ML estimates for possibly hypothetical materials (not calculations)

Task: estimate the ML-r2SCAN meta-GGA result for cubic InLa₄Si (space group F4̄3m).
Answer: plasma energy ħω_p 1.70 eV

Task: estimate the ML-r2SCAN meta-GGA result for ScCoPdAl (space group F-43m).
Answer: plasma energy ħω_p 4.05 eV

Task: estimate the ML-r2SCAN meta-GGA result for monoclinic MnS₂SeY₄ (space group P2/m).
Answer: plasma energy ħω_p 2.47 eV

Q: What does ML-r2SCAN meta-GGA give for Sr4Ga3Fe4CoSi8 (space group P2/c)?
A: The plasma energy ħω_p is 1.62 eV.

Task: estimate the ML-r2SCAN meta-GGA result for monoclinic AlCo₄GeMn₂ (space group C2/m).
Answer: plasma energy ħω_p 3.57 eV

Q: What does ML-r2SCAN meta-GGA give for cubic AgCu₃ (space group Pm3̄m)?
A: The plasma energy ħω_p is 8.64 eV.

Task: estimate the ML-r2SCAN meta-GGA result for tetragonal Cu₂Hf₂InRh₂Zn (space group P4̄m2).
Answer: plasma energy ħω_p 4.41 eV

Q: What does ML-r2SCAN meta-GGA give for ZrTa4Zn (space group F-43m)?
A: The plasma energy ħω_p is 3.87 eV.

Task: estimate the ML-r2SCAN meta-GGA result for monoclinic Ag₃AlSr₃ (space group C2/m).
Answer: plasma energy ħω_p 2.82 eV

Q: What does ML-r2SCAN meta-GGA give for triclinic Ba₄Ni₄VY (space group P1)?
A: The plasma energy ħω_p is 1.60 eV.

Task: estimate the ML-r2SCAN meta-GGA result for cubic GaIrMgRh (space group F4̄3m).
Answer: plasma energy ħω_p 6.52 eV

Q: What does ML-r2SCAN meta-GGA give for orthorhombic Ga₃Mg₅Sr₂ (space group Cmc2₁)?
A: The plasma energy ħω_p is 3.01 eV.